Machine-learning estimates, not calculations

- tetragonal ZrH₂(101) grown on orthorhombic Cu₃Sn(100): estimated r2SCAN+rVV10 work of separation W_sep 1.91 J m⁻²
- P4/mmm TiAl(101) on I4/m Nb5Se4(110): estimated r2SCAN+rVV10 work of separation W_sep 1.94 J m⁻²
- hexagonal Hf(101̄0) grown on tetragonal Hf₂Ge(101): estimated r2SCAN+rVV10 work of separation W_sep 3.53 J m⁻²
- tetragonal ZrSiSe(001) grown on orthorhombic Ag₃Sn(100): estimated r2SCAN+rVV10 work of separation W_sep 0.62 J m⁻²
- hcp Lu(101̄1) grown on cubic MgAg(111): estimated r2SCAN+rVV10 work of separation W_sep 2.53 J m⁻²
- fcc Al(110) grown on orthorhombic Bi₂S₃(100): estimated r2SCAN+rVV10 (remark: this method failed a lab check: work of separation) work of separation W_sep 0.71 J m⁻²
- cubic MgAu(111) grown on fcc Ag(110): estimated r2SCAN+rVV10 work of separation W_sep 2.17 J m⁻²
- orthorhombic Cr₃C₂(001) grown on hexagonal PdTe(101̄0): estimated r2SCAN+rVV10 work of separation W_sep 2.3 J m⁻²
- Pm-3m CuAu3(110) on P63/mmc Hf3Al3C5(0001): estimated r2SCAN+rVV10 work of separation W_sep 3.05 J m⁻²
- Al(001) in contact with baddeleyite-type HfO₂(001): estimated r2SCAN+rVV10 (remark: this method failed a lab check: a work of adhesion's change between two substrates) work of separation W_sep 1.28 J m⁻²
- fluorite-type PtIn₂(111) grown on orthorhombic SnS(100): estimated r2SCAN+rVV10 (remark: this method failed a lab check: work of separation) work of separation W_sep 0.7 J m⁻²
- R-3m B(11-20) on Pnma SrCO3(101): estimated r2SCAN+rVV10 work of separation W_sep 0.78 J m⁻²